Estimates for ideal, clean interfaces

1. CsCl-type TbZn(111) covered by fcc copper(111): ML-estimated r²SCAN+rVV10 work of separation 2.71 J/m²
2. orthorhombic CsS(010) covered by fcc cobalt(100): ML-estimated r²SCAN+rVV10 (remark: this method failed a lab check: work of separation) work of separation 1.14 J/m²
3. Im-3m Nb(110) on Pnma CaSnO3(001): ML-estimated r²SCAN+rVV10 (remark: this method failed a lab check: work of separation) work of separation 4.01 J/m²
4. Im-3m Fe(110) on Cmcm KCuO2(010): ML-estimated r²SCAN+rVV10 (remark: this method failed a lab check: work of separation) work of separation 0.36 J/m²
5. orthorhombic V6Si5(110) covered by hexagonal cobalt(10-11): ML-estimated r²SCAN+rVV10 work of separation 4.68 J/m²
6. zircon-type gadolinium vanadate (110) covered by bcc niobium(110): ML-estimated r²SCAN+rVV10 (remark: this method failed a lab check: work of separation) work of separation 2.03 J/m²
7. cubic calcium(110) covered by cubic Sc3InN(110): ML-estimated r²SCAN+rVV10 work of separation 1.38 J/m²
8. cubic indium phosphide (110) covered by orthorhombic bismuth indate (010): ML-estimated r²SCAN+rVV10 work of separation 1.35 J/m²
9. hexagonal scandium diboride (10-11) covered by tetragonal Ti5Te4(110): ML-estimated r²SCAN+rVV10 work of separation 1.33 J/m²
10. trigonal SrGeTeO6(11-22) covered by orthorhombic palladium monogermanide (011): ML-estimated r²SCAN+rVV10 (remark: this method failed a lab check: work of separation) work of separation 1.27 J/m²
11. CuPd(110) on La2SiO5(100) (X1 oxyorthosilicate structure): ML-estimated r²SCAN+rVV10 (remark: this method failed a lab check: a work of adhesion's change between two substrates) work of separation 1.1 J/m²
12. Pbam Ru5Si3(110) on Fd-3m Si(110): ML-estimated r²SCAN+rVV10 (remark: this method failed a lab check: work of separation) work of separation 4.11 J/m²
13. orthorhombic germanium selenide (100) covered by rhombohedral thallium bismuth telluride (0001): ML-estimated r²SCAN+rVV10 work of separation 0.34 J/m²
14. film of chromium(110) on W-terminated ditungsten boride (001): ML-estimated r²SCAN+rVV10 (remark: this method has passed no lab check, and failed one on pairs that react) work of separation 5.58 J/m²
15. tetragonal cadmium germanium arsenide (100) covered by tetragonal TiGa3(112): ML-estimated r²SCAN+rVV10 (remark: this method failed a lab check: work of separation) work of separation 1.29 J/m²
16. orthorhombic scandium(III) telluride (001) covered by hexagonal manganese bismuth (10-10): ML-estimated r²SCAN+rVV10 (remark: this method failed a lab check: work of separation) work of separation 0.97 J/m²